Output of a DFT surrogate for real and hypothetical materials (not simulated directly)

| formula | theory | remark | Young's modulus (Y) [GPa] |
|---|---|---|---|
| amorphous Ga71Al29 oxide | ML-r2SCAN+rVV10 | a learned potential made the glass | 127 |
| glassy Se₄₈S₄₃Ge₉ | ML-r2SCAN+rVV10 | a learned potential made the glass | 10.8 |